Surrogate-model predictions for possibly hypothetical materials (not calculations).

[ML-r2SCAN] PbBi2Nb2O9 in Cmmm, at 300 K: isotopically pure lattice thermal conductivity = 1.53 W/(m K)
[ML-r2SCAN] BeTi₂O₅ in P2/m, absolute temperature 300 K: isotopically pure lattice thermal conductivity = 9.3 W/(m K)